{"formula": "melt-quenched amorphous 32.7Al2O3–22.1In2O3–22.1Ga2O3–23WO3 (mol%)", "xc": "ML-r2SCAN+rVV10", "remark": "a learned potential made the glass", "material density [g/cm³]": 5.29}